| crystal | space group | theory | estimated band gap [eV] |
|---|---|---|---|
| BaY$_{2}$TaP$_{4}$F | I4/mcm | ML-DFT-r2SCAN | 0.00 |
| TeCu2SbS4 | Cm | ML-r2SCAN+D4 | 0.00 |
| MgZnSiO$_{4}$ | I2$_{1}$2$_{1}$2$_{1}$ | ML-DFT-r2SCAN | 4.04 |
| Tl3Cd3Cu3P4Se5S2 | P1 | ML-r2SCAN+rVV10 | 1.08 |
| PaPO5 | Pma2 | ML-r2SCAN+U | 3.25 |
| Ca6NiAu | P-31c | ML-DFT-r2SCAN | 0.00 |
| SrNiIrZn | R3m | ML-DFT-r2SCAN | 0.00 |
| Ca$_{3}$CeTh$_{2}$N$_{6}$ | C2/m | ML-DFT-r2SCAN | 1.48 |
| ZnHf4Se8 | F-43m | ML-r2SCAN+rVV10 | 0.00 |
| Li$_{2}$GeO$_{3}$ | P2$_{1}$2$_{1}$2$_{1}$ | ML-DFT-PBEsol | 3.82 |
| BaYCuS$_{3}$ | P2$_{1}$ | ML-DFT-r2SCAN | 1.34 |
| MnInCrO$_{4}$ | Imma | ML-r2SCAN+U+rVV10 | 2.07 |
| ScGeTe$_{3}$ | P-31m | ML-r2SCAN+rVV10 | 0.70 |
| CsBiMoSe$_{5}$ | P3 | ML-DFT-r2SCAN | 0.82 |
| RbPb$_{2}$N$_{3}$ | P-3 | ML-vdW-DF-cx | 0.00 |
| LiTaSI2Br2 | C2 | ML-r2SCAN+rVV10 | 1.51 |